Approximate values: calculated results with some random noise added.

Using approximate r2SCAN meta-GGA, we find that the upper bound for the barrier height of long-range 3-D migration for Mg migration by the vacancy mechanism in ZrO2 (P21/c, monoclinic, on Zr's site, paired with a vacancy of Zr, charge -6) (remark: The guest and the vacancy have formal charges of one sign, so they may repel, and be kept together only by the definition) is 2.99 eV.
Method: approximate HSE06 hybrid DFT; property: binding energy of the complex (positive if bound) for neutral pair from neutral constituents; structure: a Li_Ga-Mg_Ga pair in Ga1 N1 (remark: the host may rearrange around Li_Ga–Mg_Ga(0)); value: about 0.80 eV.
Using approximate r2SCAN meta-GGA, we find that the 3D migration barrier for migration of the Mn interstitial in Ga1 Sb1 (charge state +1, unpaired electrons: 4) is about 0.12 eV.
We consider Se_N at the In0.25Ga0.75N/GaN(0001) interface (areal density 2.85 × 10¹⁴ cm⁻²), for which the approximate HSE06 hybrid DFT E(dopant in In0.25Ga0.75N) − E(dopant in GaN) is -0.19 eV.
We consider migration of the Ca interstitial in Se1 Zn1 (charge state +2), for which the approximate HSE06 hybrid DFT 3D migration barrier is about 0.88 eV.
